Estimates, from a fitted model

ML-estimated band gap E_g [electronvolts]:
lithium niobium nickel oxide LiNb3Ni4O12 2.8
YCdBrO2 3.9
cesium manganese chromium oxide Cs3MnCrO8 1.4
Li0.8Zn0.2Ge1.9Ga0.1N3 3.6
BRhS 1.2
C6H5Dy0.09Yb0.91O8 2.9
CsAsSe1.8O0.2 1.7
AgZn2GaS4 2.8
Al0.9Ga0.1Sb0.69As0.31 1.5
NaSb3BaS6 1.9
TmFe2BiO6 1.8
samarium molybdenum oxide Sm3MoO7 1.8
F-43m ZnAgAs 0.46
Zn2Si2.96Ge0.04O8 6.1
lutetium samarium vanadium oxide Lu0.57Sm0.43VO4 3.6
LuBiAs2O8 3.7
orthorhombic cadmium lead nitride CdPbN2 (Pna2_1) 0.50
Ge0.86Sn0.14O2 4.4
Nd5O13Si3 6.0
mercury cadmium telluride Hg0.9Cd0.1Te 0.15
rubidium indium gallium selenide Rb2InGaSe4 2.6
Li2Ga2SiS6 4.1
indium gallium copper selenide In0.5187Ga4.6683Cu1.222Se7.591 1.7
Pr0.2La0.8Ga3O6 4.7
AgTa3(GdO3)4 2.8
barium strontium cobalt oxide Ba0.8Sr0.2CoO2 2.0
Na14P2(N2O)3 2.5
Nd11O20 4.4
MgAg2GeS4 2.7
Ba2ZnCu2Se2O2 2.2
gallium yttrium tungsten oxide GaYWO6 3.8
rubidium strontium bromide RbSrBr3 6.3